These calculated values have been blurred a little, so none is exact.

Entry for N on O's site next to a vacancy of O in theta-Al2O3 (C2/m): approximate hybrid DFT (HSE06) binding energy (positive if they attract) (between neutral defects) = about 1.7 eV.
In the case of the O self-interstitial complexed with Zn-site Al in indium gallium zinc oxide (#10, long-range-ordered alloy), the binding energy (positive if they attract) (between neutral defects) from approximate hybrid DFT (HSE06) is about 1.24 eV.
Based on approximate hybrid DFT (HSE06), the binding energy (positive if they attract) (between neutral defects) for Si-site Ge complexed with C-site B in 4H-carborundum is estimated at about -0.4 eV.
Note on the H interstitial complexed with O-site F in monoclinic hafnium(IV) oxide: binding energy (positive if they attract) (between neutral defects) with approximate hybrid DFT (HSE06) is about 3.12 eV.
When Mg on Hf's site next to N on O's site in HfZrO4 (Pc, an ordered alloy) (remark: the host may rearrange around Mg_Hf–N_O(0); the host may rearrange around Mg_Hf(0)) is treated with approximate hybrid DFT (HSE06), the binding energy (positive if they attract) (between neutral defects) is 3.50 eV.
Turning to the Cu interstitial complexed with O-site N in alpha-quartz silicon(IV) oxide, the approximate hybrid DFT (HSE06) binding energy (positive if they attract) (between neutral defects) amounts to 4.60 eV.
Checked the approximate hybrid DFT (HSE06) binding energy (positive if they attract) (between neutral defects) for Si at a substitutional site complexed with Ge at a substitutional site in diamond (carbon) and got about -3.02 eV.
Property: binding energy (positive if they attract) (between neutral defects); system: Sr on La's site next to a vacancy of Al in rhombohedral LaAlO3 (R-3c) (remark: the host may rearrange around Sr_La–v_Al(0)); approximate hybrid DFT (HSE06) value: 1.99 eV.
